Surrogate-model predictions for materials that may not exist (not calculations).

monoclinic LiBa₃AlSb₂Se₂ (P2/m, no. 10); ML-r²SCAN; ion-clamped dielectric constant (r²SCAN): 7.17
triclinic Au₃ScO₆ (gold scandium oxide) (P-1, no. 2), Mn_Sc defect; ML-DD-RSH-CAM (remark: further charges may be stable); E(0/+1) - E_VBM: 0.52 eV